Machine-learning estimates for real and hypothetical materials:

Q: What does ML-r2SCAN give for Pr2Pd9Sb3 in Cmcm?
A: The DOS at EF with SOC is 0.42 per eV per atom.

Q: What does ML-r2SCAN give for Bi2Ca6Eu6In5Sr5 in R-3m, rhombohedral?
A: The DOS at EF with SOC is 0.58 per eV per atom.